Surrogate-model predictions

1. monoclinic ZrO2, nearest-neighbor pair of substitutional W on the Zr sublattice and a Ga_Zr substitution: surrogate HSE06 (remark: shallow levels aren't counted) transition level for +3/+2 relative to the VBM 0.17 eV
2. bixbyite In2O3, first-neighbour pair formed by N substituting for O and substitutional Ca on the In site: estimated HSE06 (remark: shallow levels aren't counted) +3/+2 thermodynamic level (from VBM) 1.23 eV
3. sinoite (Si2N2O), lanthanum substituting for silicon paired with a fluorine interstitial: estimated HSE06 (remark: shallow levels aren't counted) energy of the +1/0 transition above the valence band top 0.42 eV
4. monoclinic HfO2, Si_O-V_O complex: ML-HSE06 (remark: shallow levels aren't counted) ε(-1/-2) referenced to the valence band edge 4.94 eV
5. α-quartz SiO2, Zn replacing a Si atom beside B in place of one Si atom: ML-predicted HSE06 (remark: shallow levels aren't counted) ε(0/-1) above the valence band maximum 1.87 eV
6. hexagonal GaN, first-neighbour pair formed by Si at a site normally held by N and a single Ag atom replacing Ga: surrogate HSE06 (remark: shallow levels aren't counted) ε(+5/+4) referenced to the valence band edge 0.33 eV